Estimates, from a fitted model

# ML-estimated stiffness coefficient C11 [GPa]; ML-estimated thermal conductivity k [W/(m K)]; ML-estimated volume per atom [Å³/atom]; ML-estimated melting point [K]; ML-estimated Debye temperature θ_D [K]
Ce0.95Gd0.05, 28.3, 8, 33.1, 825, 137
HfGeS4, 106, 2.1, 21.8, 1396, 260
CoCa3Sb2O9, 228, 2.8, 12.07, 1918, 503
Yb2Se3O6, 120, 3.1, 15.68, 1292, 273
Si3Y, 147, 19, 17.66, 1356, 468
MoSe1.79Te0.21, 180, 15, 20.6, 1479, 253
KCaF3, 111, 4.4, 16.75, 1409, 419
tetragonal Pb0.9Sn0.1 (I4/mmm), 49.7, 19, 30.1, 534, 102